formula, space group, system, functional, ionization potential [eV]
FeSiO3, R-3, "(10-11) surface, from the bulk band edges", ML-r²SCAN, 5.55
monoclinic Al1 B1 Hf1 O5(001) surface, "P21/c, no. 14", from the bulk band edges, ML-HSE06, 8.81
tetragonal As2 Ba2 Ca2 O1(116) surface, "I4/mmm, no. 139", from the bulk band edges, ML-r2SCAN+rVV10, 3.12
Ca3AlAs3, Cmce, "(100) surface, from the bulk band edges", ML-HSE06, 4.05
C6H12Cl2GeSe2, Cmc21, "(010) surface, from the bulk band edges", ML-HSE06, 4.86
rhombohedral Cu3 F3 Mo1 O3(02-21) surface, "R3, no. 146", from the bulk band edges, ML-HSE06, 6.12
monoclinic Ac1 Co3 O6(10-1) surface, "C2/m, no. 12", from the bulk band edges, ML-HSE06, 6.47
triclinic Ga3 N4 Sc1(101) surface, "P-1, no. 2", from the bulk band edges, ML-HSE06, 5.80
La3H3As4, I-43d, "(110) surface, from the bulk band edges", ML-HSE06, 4.33
InGaO2, I4mm, "(213) surface, from the bulk band edges", ML-HSE06, 4.94
tetragonal Ag1 H4 Mo1 N1 O4(100) surface, "I-4, no. 82", from the bulk band edges, ML-HSE06, 6.96
tetragonal As4 Be1 Cd1 Sn2(211) surface, "I-4, no. 82", from the bulk band edges, ML-HSE06, 5.07